# A fitted model's guesses for known or invented materials (not calculations)

We ran ML-HSE06 on In4Te3S3 [I-4m2, tetragonal] and found that its predicted band gap is 1.5 eV.

We ran ML-PBEsol+U on CaYCuFeO5 [P4mm, tetragonal] and found that its static permittivity is 21.

When R-3m PtCoO2(01-12) on P-3m1 SnS2(0001) is calculated with ML-r2SCAN+rVV10 with HSE06 band edges (remark: this method failed a lab check), the electron barrier is 0.3 eV.

When the (010) surface of Mg4Zn2FeNi6Rh5 [Cmc21] is calculated with ML-r²SCAN, the surface energy is 1.8 J/m2.

We ran ML-DD-RSH-CAM on an O_i center in Te2O3F2 [P-1, triclinic] (remark: further charges may be stable) and found that its transition level above valence band (0/-1) is 3.1 eV.

When ML SnO in contact with Pt(110) is calculated with ML-r2SCAN+rVV10 with HSE06 band edges (remark: this method failed a lab check), the electron barrier is 2.2 eV.

We ran ML-r²SCAN on Ra4TiNb3Cu4 [P2/c, monoclinic] and found that its energy of formation is 0.1 eV/atom.

We ran ML-r2SCAN+rVV10 on the CoSi2(111)/ZnO(11-20) interface (remark: this method failed a lab check) and found that its work of separation is 2.0 J/m².

We ran ML-r²SCAN on glassy Sn0.38La0.31Si0.31O1.34N0.34 (remark: a learned potential made the glass) and found that its formation energy is -2.4 eV/atom.

When MgCd7Hg8Se9S7 [P1, triclinic] is calculated with ML-HSE06+D3, the energy of formation is -0.5 eV/atom.

When an In_Cd center in HgCdSe2 [P-4m2, tetragonal] is calculated with ML-r2SCAN+rVV10 with HSE06 band edges (remark: further charges may be stable), the transition level above valence band (+1/0) is 0.6 eV.

We ran an ML model of the study of adsorption in HSE06 (starting from r2SCAN's structures) on the (110) face of Ti2Nb2AlZn [Im-3, cubic] and found that its adsorption energy of H by HSE06 is -1.2 eV.

When amorphous Ta61Ti25Bi14 oxide is calculated with ML-r2SCAN+rVV10 (remark: a learned potential made the glass), the Young's modulus is 90 GPa.

We ran ML-r2SCAN+rVV10 on NiAl(110) on N-ended MoN(11−20) (δ-MoN structure) (remark: this method failed a lab check) and found that its work of separation is 1.8 J/m².

We ran ML-r2SCAN+rVV10 with HSE06 band edges on Au(111) on TiO2-ended SrTiO3(001) (cubic perovskite structure) and found that its electron barrier is 0.9 eV.

We ran ML-r2SCAN+rVV10 with HSE06 band edges on Cr(110) on Y2Si2O7(111) (thortveitite structure) and found that its electron barrier is 1.9 eV.

When CaBi3Zn8 [P3m1, trigonal] is calculated with ML-r²SCAN, the predicted band gap is 0.0 eV.

When a neutral V_Zn center in YRu2Zn2 [I4/mmm, tetragonal] (Zn-rich conditions) is calculated with ML-r²SCAN, the defect formation energy is 1.7 eV.

We ran ML-r2SCAN+rVV10 with HSE06 band edges on an AlB2-type YSi2(11-20)/Y2O3(110) Schottky contact (remark: this method failed a lab check) and found that its electron barrier is 1.5 eV.

When HfO2 covered by crystalline RuW is calculated with ML-r²SCAN (remark: a learned potential made the glass), the unrelaxed work of separation is 2.7 J/m².

We ran ML-r2SCAN+rVV10 on the LaSb(100)/BAs(110) interface (remark: this method failed a lab check) and found that its work of separation is 0.8 J/m².

We ran ML-r2SCAN+rVV10 on glassy Se48Si31Sb21 (remark: a learned potential made the glass) and found that its Young's modulus is 21 GPa.

When La3PtSi2 [Pnma, orthorhombic] is calculated with ML-PBEsol, the energy of formation is -0.9 eV/atom.

When the (21-30) face of kagome metal potassium vanadium antimonide is calculated with ML-r2SCAN+rVV10, the surface energy is 0.5 J/m2.

When Al2O3 covered by Co3Sc is calculated with ML-r²SCAN (remark: a learned potential made the glass; this method failed a lab check), the effective work function is 3.7 eV.

We ran ML-r2SCAN and r2SCAN+rVV10 on Cd2Cu6Si3Hg7Te16Se2 [I-42m] and found that its static permittivity is 18.

When the (001) face of Ru2GeTe [Pmc2_1, orthorhombic] is calculated with ML-r2SCAN+rVV10, the surface energy is 1.2 J/m2.

When SrAu4As2 [C2/m, monoclinic] is calculated with ML-HSE06, the predicted band gap is 0.0 eV.

We ran ML-r²SCAN on Hf3Sb on amorphous Al2O3 (remark: a learned potential made the glass) and found that its unrelaxed work of separation is 1.7 J/m².

We ran ML-r2SCAN with HSE06 band edges on the PtSn2/Si(001) contact (remark: this method failed a lab check) and found that its electron barrier is 0.7 eV.

When the CrSbSe4 bilayer is calculated with ML-r2SCAN+rVV10 (remark: this method failed a lab check), the work of separation is 0.30 J/m².

We ran ML-r²SCAN on Ru2Pt3Al7 [Pbam, orthorhombic] and found that its predicted band gap is 0.0 eV.